Surrogate-model predictions

Crystal & Space group & System & Theory & Remark & Transition level ε(0/+1) measured from the VBM [eV] \\
\hline
polar orthorhombic hafnium dioxide & Pca2₁, #29 & complex formed by a W-on-Hf substitution and a Br-on-O substitution (W(Hf)–Br(O)) & ML-predicted hybrid DFT (HSE06) & shallow levels aren't counted & 4.45 \\